# Learned estimates of DFT results for materials that may not exist (not calculations)

ML PtS2 contacted by Ru(0001) by ML-r2SCAN+rVV10 -> unrelaxed work of separation W_sep 2.04 J m⁻²
Ag2Cd3P10 [R3m] by ML-G0W0 with spin-orbit coupling -> estimated band gap 1.32 eV
BaHg2Bi2Pt7Rh3 [Pmm2] by ML-r2SCAN+rVV10 -> shear modulus 43.1 GPa
ordered K0.25Na0.75TaSi2O7 [P1] by ML-r²SCAN -> total (electronic + ionic) dielectric constant 10.5
K2V3S8 [P4bm] by ML-r2SCAN+U, with HSE06's ε∞ -> total (electronic + ionic) dielectric constant 8.1
a-Si77N11H12 (at.%, density 2.447 g/cm³) by ML-r²SCAN (remark: a learned potential made the glass) -> zero-frequency dielectric constant 16.2
amorphous Ga43Pb42W15 oxide by ML-r2SCAN+rVV10 (remark: a learned potential made the glass) -> mass density 6.84 g/cm3
amorphous B47C46Sb7 at 2.369 g/cm³ by ML-r2SCAN+rVV10 (remark: a learned potential made the glass) -> Young's modulus E 256 GPa